Estimated by a model fitted to DFT

ThTe(110) covered by Mo₃Ga(110) / ML-estimated r²SCAN+rVV10 / work of interfacial separation 3.17 J/m²
NaYS₂(0001) covered by YF₃(101) / ML-estimated r²SCAN+rVV10 / work of interfacial separation 0.53 J/m²
MgS(100) covered by Nb₅Si₃(100) / ML-estimated r²SCAN+rVV10 (remark: this method failed a lab check: work of separation) / work of interfacial separation 1.59 J/m²
AgCuS(010) covered by Co₂FeGa(100) / ML-estimated r²SCAN+rVV10 (remark: this method failed a lab check: work of separation) / work of interfacial separation 2.56 J/m²
Pm-3m LaSn3(100) on Fm-3m NdSe(100) / ML-estimated r²SCAN+rVV10 / work of interfacial separation 1.24 J/m²
Au(111) on MoO2(100) (tugarinovite structure) / ML-estimated r²SCAN+rVV10 (remark: this method has passed no lab check, and failed one on pairs that react) / work of separation (WoS) 1.07 J/m²
P4/nmm PaAs2(001) on P63/mmc Os(0001) / ML-estimated r²SCAN+rVV10 / work of interfacial separation 3.07 J/m²
TiAl₃(101) covered by PdHg(111) / ML-estimated r²SCAN+rVV10 / work of interfacial separation 3.38 J/m²